Machine-learning estimates, not calculations

Hf migration by the vacancy mechanism in BeO [P63mc] (wurtzite, on Be's site, paired with a vacancy of Be, charge -2) was studied in estimated r2SCAN meta-GGA, where its migration barrier equals 2.48 eV.
Hfᵢ migration in ordered In₀.₅Ga₀.₅As [P4̄m2, tetragonal] (ordered zinc-blende, q = +2) was studied in ML-estimated r2SCAN meta-GGA, where its migration barrier equals 1.2 eV.
Within ML-estimated r2SCAN meta-GGA, Ca migration by the vacancy mechanism in GeO2 [P42/mnm] (rutile, on Ge's site, paired with a vacancy of Ge, charge -6) is found to have a migration barrier of 2.46 eV.
Within ML-r2SCAN meta-GGA, the P–vacancy pair moving on the O sublattice in zinc(II) oxide (q = +1) is found to have a migration barrier of 1.78 eV.
Within ML-predicted r2SCAN meta-GGA, Wᵢ migration in indium(III) phosphide (q = +3) is found to have a migration barrier of 1.73 eV.
Within estimated r2SCAN meta-GGA, Znᵢ migration in zirconium oxide [P4₂/nmc, tetragonal] (tetragonal, q = +2) is found to have a migration barrier of 1.75 eV.
Within ML-HSE06 hybrid DFT, Fᵢ migration in zinc(II) sulfide [F4̄3m, cubic] (zinc-blende, q = -1) is found to have a migration barrier of 1.09 eV.
Within surrogate r2SCAN meta-GGA, B migration by the interstitial mechanism in GaN [P63mc] (wurtzite, charge -1) is found to have a migration barrier of 1.63 eV.
Sbᵢ migration in silicon (q = -1) was studied in ML-r2SCAN meta-GGA, where its migration barrier equals 0.86 eV.
Within ML-r2SCAN meta-GGA, Gaᵢ migration in stannic oxide [P4₂/mnm, tetragonal] (rutile, q = +1) is found to have a migration barrier of 0.5 eV.
Tiᵢ migration in silicon carbide [P6₃mc, hexagonal] (4H, q = +1) was studied in ML-HSE06 hybrid DFT, where its migration barrier equals 3.08 eV.
Within ML-r2SCAN meta-GGA, the C–vacancy pair moving on the O sublattice in zirconium orthosilicate [I4₁/amd, tetragonal] (zircon-type, q = +2) is found to have a migration barrier of 2.35 eV.
Cᵢ migration in yttrium aluminum garnet [Ia3̄d, cubic] (garnet, q = +4) was studied in ML-estimated HSE06 hybrid DFT, where its migration barrier equals 1.67 eV.
N migration by the interstitial mechanism in Ga2O3 [C2/m] (β-phase, charge -3) was studied in surrogate r2SCAN meta-GGA, where its migration barrier equals 1.52 eV.
Within ML-r2SCAN meta-GGA, the Te–vacancy pair moving on the Pt sublattice in platinum is found to have a migration barrier of 1.29 eV.
Bᵢ migration in lanthanum aluminum oxide [R3̄c, rhombohedral] (rhombohedral, q = -1) was studied in ML-estimated r2SCAN meta-GGA, where its migration barrier equals 1.77 eV.
Mo migration by the vacancy mechanism in Ge [Fd-3m] (diamond-cubic, on Ge's site, paired with a vacancy of Ge, charge -1) was studied in surrogate HSE06 hybrid DFT, where its migration barrier equals 1.52 eV.
Mnᵢ migration in titania [I4₁/amd, tetragonal] (anatase, q = +2) was studied in ML-estimated r2SCAN meta-GGA, where its migration barrier equals 0.81 eV.
Fe migration by the interstitial mechanism in HfO2 [Pca21] (polar orthorhombic, charge +3) was studied in ML-estimated HSE06 hybrid DFT, where its migration barrier equals 2.82 eV.
Mnᵢ migration in aluminum nitride (q = +2) was studied in ML-r2SCAN meta-GGA, where its migration barrier equals 2.06 eV.
Feᵢ migration in zinc(II) selenide (q = +3) was studied in ML-predicted r2SCAN meta-GGA, where its migration barrier equals 0.77 eV.